Ti2Ta2C2Bi (Pca21) by ML-r2SCAN → formation enthalpy -0.61 eV atom⁻¹
Sc4As6Rh8O3 (Immm), (121) face by ML-r2SCAN+rVV10 → E_vac − EF 4.35 eV